{"compound": "FeMnSn4", "space_group": "#140", "method": "ML-DFT (r2SCAN)", "free-carrier plasma frequency [eV]": 2.81}
{"compound": "CrSi3W4", "space_group": "#140", "method": "ML-DFT (r2SCAN)", "free-carrier plasma frequency [eV]": 2.58}
{"compound": "2H-Ce2Ni7", "method": "ML-DFT (r2SCAN)", "free-carrier plasma frequency [eV]": 1.82}
{"compound": "Pt4Ta3W", "space_group": "#38", "method": "ML-DFT (r2SCAN)", "free-carrier plasma frequency [eV]": 4.22}